# ML estimates for real and hypothetical materials (not calculations)

- ZrH₂ (101) (I4/mmm) contact on InGaO₃ (10-12) (P6₃/mmc): ML-r2SCAN+rVV10 with HSE06 band edges (remark: this method failed a lab check) electron injection barrier -0.29 eV
- Al (100) (Fm-3m) contact on CaSO₄ (010) (Cmcm): ML-r2SCAN+rVV10 with HSE06 band edges (remark: this method failed a lab check) electron injection barrier 3.28 eV
- Ti₅Al₂C₃ (0001) (R-3m) contact on TmNiSb (100) (F-43m): ML-r2SCAN+rVV10 with HSE06 band edges (remark: this method failed a lab check; 4f levels left out) electron injection barrier 0.16 eV
- P42/mnm MoO2(101) on P63/mmc Zr2N2S(0001): ML-r2SCAN+rVV10 with HSE06 band edges (remark: this method failed a lab check) electron injection barrier 0.02 eV
- ZrB₂ (10-11) (P6/mmm) contact on CaF₂ (111) (Fm-3m): ML-r2SCAN+rVV10 with HSE06 band edges (remark: this method failed a lab check) electron injection barrier 2.98 eV
- TaB₂ (10-11) (P6/mmm) contact on Cs₂PtCl₆ (110) (Fm-3m): ML-r2SCAN+rVV10 with HSE06 band edges (remark: this method failed a lab check) electron injection barrier 0.59 eV
- B₁₃C₂ (01-12) (R-3m) contact on Ag₂BaSnSe₄ (010) (I222): ML-r2SCAN+rVV10 with HSE06 band edges (remark: this method failed a lab check) electron injection barrier 0.93 eV
- PdGe (011) (Pnma) contact on BaSiO₃ (001) (P2₁2₁2₁): ML-r2SCAN+rVV10 with HSE06 band edges (remark: this method failed a lab check) electron injection barrier 2.47 eV
- R-3m PdCoO2(0001) on I-42d AgInTe2(001): ML-r2SCAN+rVV10 with HSE06 band edges (remark: this method failed a lab check) electron injection barrier 0.49 eV
- Ir₂Si (010) (Pnma) contact on YN (100) (Fm-3m): ML-r2SCAN+rVV10 with HSE06 band edges (remark: this method failed a lab check) electron injection barrier -0.04 eV
- P63/mmc Ti2AlC(0001) on C2/m Ga4GeO8(001), fit 2: ML-r2SCAN+rVV10 with HSE06 band edges (remark: this method failed a lab check) electron injection barrier 0.37 eV
- Pnma Ni2Si(001) on I-42d ZnSnSb2(110): ML-r2SCAN+rVV10 with HSE06 band edges (remark: this method failed a lab check) electron injection barrier 0.22 eV